formula  space group  system  theory  remark  result
monoclinic Mg5Al2Zn2Ag16Sn3  Pm, no. 6  (10-1) surface plane  ML-DFT (r2SCAN)  -  work function 4.2 eV
triclinic As16Se17  P1, no. 1  (111) surface plane  ML-r²SCAN+rVV10  -  surface energy 0.2 J/m²
monoclinic Ba2Zr5N8  Cm, no. 8  -  ML-r²SCAN+rVV10  -  energy of formation -1.7 eV per atom
a-Si0.58Ca0.38P0.04O1.64  -  -  ML-DFT (r2SCAN)  a learned potential made the glass  static dielectric constant 7.3